# Predictions of a model fitted to DFT for known or invented materials (not calculations)

Crystal; Theory; Result
orthorhombic Ag3PSe4(010) deposited on rhombohedral Ba2PCl(01-12); ML-r2SCAN+rVV10 with HSE06 band edges; valence band offset Ev(Ag3PSe4) − Ev(Ba2PCl) -0.66 eV
Pbam PbZrO3(001) on P-3m1 Mg3Sb2(0001); ML-r2SCAN+rVV10 with HSE06 band edges; valence band offset Ev(PbZrO3) − Ev(Mg3Sb2) -3.19 eV
perovskite YScO3(100) deposited on tetragonal InPS4(100); ML-r2SCAN+rVV10 with HSE06 band edges; valence band offset Ev(YScO3) − Ev(InPS4) -0.71 eV
cubic BaF2(111) deposited on rhombohedral CaPdF6(01-12); ML-r2SCAN+rVV10 with HSE06 band edges; valence band offset Ev(BaF2) − Ev(CaPdF6) 0.44 eV